Estimates for ideal, clean interfaces

Compound & Functional & Remark & Result \\
\hline
I4/mmm Pt2Si(101) on P63/mmc NiAs(10-11) & ML-predicted r²SCAN+rVV10 & - & work of separation per unit area 2.4 J/m2 \\
Cs(100) on HfSiS(001) & ML-predicted r²SCAN+rVV10 & - & work of separation per unit area 0.59 J/m2 \\
P6/mmm TaB2(0001) on I4/m Ba2CaWO6(101) & ML-predicted r²SCAN+rVV10 & this method failed a lab check: work of separation & work of separation per unit area 0.98 J/m2 \\
Re(0001) on Al(110) & ML-predicted r²SCAN+rVV10 & - & work of separation per unit area 3.64 J/m2 \\
TiAl(101) deposited on ZnO(10−10) (wurtzite type) & ML-predicted r²SCAN+rVV10 & this method failed a lab check: a work of adhesion's change between two substrates & interface separation energy 2.35 J/m2 \\
NbPd₃(112) on Ta₂GaC(0001) & ML-predicted r²SCAN+rVV10 & - & work of separation per unit area 4.82 J/m2 \\
Sr(001) deposited on MgO(001) (rock salt type) & ML-predicted r²SCAN+rVV10 & this method failed a lab check: a work of adhesion's change between two substrates & interface separation energy 0.24 J/m2 \\
HgF₂(110) on SiC₂N₄(110) & ML-predicted r²SCAN+rVV10 & - & work of separation per unit area 0.23 J/m2 \\